1. ordered YMg<sub>0.5</sub>Zn<sub>0.5</sub>Co<sub>2</sub> (Cmmm, No. 65), (221) facet: ML-RPBE RPBE ΔE<sub>ads</sub>(*N) -1.35 eV
2. Ti2AlC (P63/mmc), (0001) surface: ML-RPBE RPBE ΔE<sub>ads</sub>(*H) -1.33 eV
3. BiGa<sub>3</sub>O<sub>6</sub> (P2<sub>1</sub>/m, No. 11), (001) facet: an ML model of the study of adsorption in HSE06+D4 (starting from r2SCAN's structures) adsorption energy E<sub>ads</sub> of NH<sub>3</sub> calculated using HSE06 with the D4 dispersion correction -0.92 eV
4. Ti<sub>6</sub>CuHgC<sub>3</sub>Bi (R3m, No. 160), (01-18) facet: ML-r²SCAN DFT-r2SCAN adsorption energy of atomic hydrogen -0.98 eV
5. TlV4Se6Al2 (Cm), (20-1) surface: ML-r²SCAN DFT-r2SCAN adsorption energy of atomic hydrogen 0.10 eV
6. Nb<sub>7</sub>W (Fm-3m, No. 225), (111) facet: ML-RPBE RPBE ΔE<sub>ads</sub>(*O) -2.13 eV
7. TiMoGaC (P-3m1), (20-21) surface: ML-r²SCAN DFT-r2SCAN adsorption energy of atomic hydrogen -0.74 eV
8. SnHf<sub>2</sub>As<sub>3</sub> (P-4m2, No. 115), (114) facet: an ML model of the study of adsorption in HSE06 (starting from r2SCAN's structures) ΔE<sub>ads</sub>(CO) at the HSE06 level -1.09 eV
9. BaPtAl (R-3m), (01-12) surface: an ML model of the study of adsorption in HSE06 (starting from r2SCAN's structures) ΔE<sub>ads</sub>(CO) at the HSE06 level -1.22 eV
10. ordered Mg<sub>0.75</sub>Hg<sub>0.25</sub>Te (P-43m, No. 215), (100) facet: ML-RPBE RPBE ΔE<sub>ads</sub>(*O) 0.78 eV
11. YMnGe (Fdd2, No. 43), (010) facet: ML-RPBE RPBE ΔE<sub>ads</sub>(*N) -1.26 eV
12. TiO<sub>4</sub>S (Pnnm, No. 58), (120) facet: ML-r²SCAN DFT-r2SCAN adsorption energy of atomic chlorine 0.16 eV
13. Mg4CdSe5 (P3m1), (11-20) surface: an ML model of the study of adsorption in HSE06+D4 (starting from r2SCAN+rVV10's structures) adsorption energy E<sub>ads</sub> of CO calculated using HSE06 with the D4 dispersion correction -0.55 eV
14. ordered Hf<sub>0.25</sub>Zr<sub>2.75</sub>N<sub>2</sub>O (R-3m, No. 166), (10-14) facet: an ML model of the study of adsorption in HSE06 (starting from r2SCAN's structures) E<sub>ad</sub> of H using HSE06 -0.89 eV
15. La3Te2H (P-3m1), (10-12) surface: ML-RPBE RPBE ΔE<sub>ads</sub>(*C) 2.64 eV
16. TiCrAlCaO<sub>6</sub> (Pc, No. 7), (010) facet: an ML model of the study of adsorption in HSE06 (starting from r2SCAN's structures) E<sub>ad</sub> of H using HSE06 -0.78 eV
17. MnFeSi (P3m1), (0001) surface: ML-r²SCAN DFT-r2SCAN adsorption energy of atomic chlorine -1.70 eV
18. Pd<sub>3</sub>Zr<sub>8</sub>Sb (P4/mmm, No. 123), (001) facet: ML-r²SCAN DFT-r2SCAN adsorption energy of atomic hydrogen -0.82 eV
19. NiMg<sub>3</sub>AsTe<sub>2</sub> (R3m, No. 160), (10-17) facet: ML-RPBE RPBE ΔE<sub>ads</sub>(*H) -0.39 eV
20. PdSr (Cmcm, No. 63), (132) facet: an ML model of the study of adsorption in HSE06 (starting from r2SCAN's structures) E<sub>ad</sub> of H using HSE06 -0.52 eV
21. Fe<sub>5</sub>InZn<sub>2</sub>Hf<sub>6</sub>Gd (Immm, No. 71), (011) facet: ML-RPBE RPBE ΔE<sub>ads</sub>(*H) -0.74 eV
22. CaGe<sub>2</sub> (P-3m1, No. 164), (01-11) facet: an ML model of the study of adsorption in HSE06+D4 (starting from r2SCAN's structures) H adsorption energy (HSE06+D4) -0.39 eV
23. ZnNiCo<sub>2</sub> (Fm-3m, No. 225), (110) facet: ML-RPBE RPBE ΔE<sub>ads</sub>(*C) 1.82 eV
24. CuBi<sub>2</sub>SrO<sub>4</sub>Cl<sub>2</sub> (C222, No. 21), (110) facet: an ML model of the study of adsorption in HSE06+D4 (starting from r2SCAN's structures) H adsorption energy (HSE06+D4) -0.73 eV
25. TiC (Fm-3m, No. 225), (100) facet: an ML model of the study of adsorption in HSE06 (starting from r2SCAN's structures) E<sub>ad</sub> of H using HSE06 -0.61 eV
26. Rh<sub>3</sub>Ca<sub>2</sub>Ba (Cmcm, No. 63), (131) facet: ML-r²SCAN energy of adsorption of NH<sub>3</sub> (r²SCAN meta-GGA) -0.85 eV
27. Ti<sub>7</sub>Mn<sub>2</sub>O<sub>15</sub> (C2/m, No. 12), (001) facet: ML-r²SCAN DFT-r2SCAN adsorption energy of atomic fluorine -1.92 eV
28. Sc4BiSe3 (Cmmm), (201) surface: ML-RPBE RPBE ΔE<sub>ads</sub>(*N) 0.11 eV
29. Sc7Ta8N16 (R-3m), (10-17) surface: ML-BEEF-vdW, on RPBE's structures BEEF-vdW oxygen adsorption energy E<sub>ads</sub> -2.09 eV
30. ZnBaOTe (R3m, No. 160), (0001) facet: an ML model of the study of adsorption in HSE06+D4 (starting from r2SCAN's structures) H adsorption energy (HSE06+D4) 0.72 eV
31. Ga<sub>5</sub>Pd<sub>29</sub>P<sub>5</sub> (P4mm, No. 99), (111) facet: ML-r²SCAN DFT-r2SCAN adsorption energy of atomic hydrogen -0.55 eV
32. La2MgCBi (P4/mmm), (102) surface: an ML model of the study of adsorption in HSE06 (starting from r2SCAN+rVV10's structures) E<sub>ad</sub> of O using HSE06 -2.43 eV